Task: estimate the ML-r2SCAN+U result for Ra2Mn(OH)6 (P2_1/c, #14).
Answer: hole mass 19.3 m_e